Within ML-r2SCAN+rVV10 with HSE06 band edges, the Pm-3m TaIr3(111)/Ibam GeS2(100) contact (remark: this method failed a lab check) is found to have an electron barrier of 1.46 eV.
Within ML-r2SCAN, the lanthanum rhenium cadmium hydride LaReCdH6 (F-43m) is found to have a static dielectric constant of 20.4.
Within ML-r2SCAN and r2SCAN+rVV10, the potassium vanadium selenide K3VSe4 (P2_12_12_1) is found to have an electronic permittivity of 4.67.
Within ML-r2SCAN, quasi-harmonic to first order, the scandium zinc germanide Sc2Zn3Ge3 (Pmmm) is found to have a mean linear thermal expansion at 300 K by r2SCAN of 17.5 10⁻⁶/K.